According to ML-r²SCAN+rVV10, the (110) surface of Sr4PbCl10 (space group I4/m) has a surface energy σ of 0.41 J m-2.

At the ML-HSE06+SOC level, the interface of Si0.15625Ge0.71875Sn0.125 with Si0.25Ge0.75 on a (001) GaAs substrate (remark: this method failed a lab check) shows a CBM of Si0.25Ge0.75 relative to Si0.15625Ge0.71875Sn0.125 of -0.02 eV.

According to ML-r²SCAN+U, MnVSb2O8F2 (space group P-1, no. 2) (remark: without LO-TO splitting) has a highest phonon wavenumber at q = 0 (without LO–TO splitting) of 890 cm^-1.

At the ML-HSE06+SOC level, In0.25Ga0.75As0.6875Sb0.3125/GaAs0.5625Sb0.4375 on In0.8125Al0.1875As(001) (remark: this method failed a lab check) shows a CBM of GaAs0.5625Sb0.4375 relative to In0.25Ga0.75As0.6875Sb0.3125 of 0.18 eV.

According to ML-r²SCAN, the (100) face of Hf7LiN8 (space group Fm-3m, no. 225) has an E_vac − E_F of 2.05 eV.

At the ML-r²SCAN level, 6H-SiC(0001) covered by Au2Bi shows an interfacial energy γ of 1.24 J m-2.

According to ML-r²SCAN+U and HSE06, In2O5As (space group P-1, no. 2) has a static k value of 11.7.

According to an ML model of the study of a defect (r²SCAN+rVV10, against HSE06's band edges, with one trapped carrier's self-interaction removed), a N_{i} center in Cd3GeTe4 (space group I-42m, no. 121) (remark: further charges may be stable) has a defect formation energy (DFE) with E_F at the center of the band gap, under defect-favoring growth conditions of 3.15 eV.

According to ML-r²SCAN, AlPtHfLi (space group Fmm2, no. 42) has a mean κ_lat at 300 K with no phonon–isotope scattering (r2SCAN phonon BTE) of 9.5 W/m-K.

At the ML-r²SCAN+rVV10 level, the (001) surface of Sc5Sb4Se (space group I4/m) shows an E_vac − E_F of 3.93 eV.

According to ML-r²SCAN+rVV10, Si–B–O–N glass (25 at.% Si, 16 at.% B, 29.5 at.% O and 29.5 at.% N) (remark: a learned potential made the glass) has a dens. of 2.39 g/cm³.

According to ML-r²SCAN with HSE06's shift, Ge30.5Al3.4O66.1 glass (remark: a learned potential made the glass; this method failed a lab check) has an estimated optical band gap E_g from the Tauc plot of 4.79 eV.